The following values are all machine-learning estimates of the named functional's results, rather than calculations or measurements. Some random noise has been added.

Result for Ga on the Si sublattice at the interface of amorphous Si0.9Ge0.1O2 on Si(001) (remark: an idealized interface; a learned potential made the glass), ML-r2SCAN level, segregation energy per dopant atom: -0.26 eV.
According to ML-r2SCAN, the segregation energy per dopant atom for an interstitial Cu atom at the buried interface of Ru2Si-covered Ge(111) (remark: an idealized interface) equals about -1.5 eV.
The entry for the Ga_Si substitutional defect sitting between the amorphous Dy0.6Hf0.4O1.7 film and the SiGe3(001) surface (remark: an idealized interface; a learned potential made the glass) records the ML-r2SCAN interface segregation energy as 0.0 eV.
In the ML-r2SCAN description of Mg substituting for Si at the interface of IrO2 on Si(001) (remark: an idealized interface), the dopant segregation energy is about -2.6 eV.
Here the solute segregation energy (energy with the dopant at its preferred interface site less that with it in the semiconductor) for the Cl_i defect at the W/SiGe(110) interface (remark: an idealized interface) is given by ML-r2SCAN as -2.62 eV.
The value we adopt for the ML-r2SCAN segregation energy (negative when the best interface site is more stable than a site inside the semiconductor) of an interface between NbGe2 (CrSi2 type) and Si(110) containing a single C atom replacing Si (remark: an idealized interface) is about -1.04 eV.
